ML-r2SCAN+rVV10 predicts that KTmZrSe₄ (Pnma) has a G-modulus of 22.8 GPa.
ML-r2SCAN predicts that Tl₆GeRu₃O₂₀ (Pmn2₁) has a G-modulus of 39.7 GPa.